Rough figures, taken from calculations and perturbed at random.

For a solid solution of silicon in tantalum at a temperature of 650 K, the approximate r2SCAN free energy of solute segregation to grain boundaries is about -1.5 eV.
The value we adopt for the approximate r2SCAN free energy of solute segregation to grain boundaries of a solid solution of oxygen in nickel at a temperature of 700 K is -1.45 eV.
Applied to B dissolved in Co (hcp) at 500 K, approximate r2SCAN gives the free energy of solute segregation to grain boundaries as about -0.92 eV.
With approximate r2SCAN, the free energy of solute segregation to grain boundaries for a solid solution of nickel in copper at a temperature of 400 K is about -0.1 eV.
Method: approximate r2SCAN; property: free energy of solute segregation to grain boundaries; structure: a solid solution of tin in cobalt at a temperature of 400 K; value: about -0.70 eV.
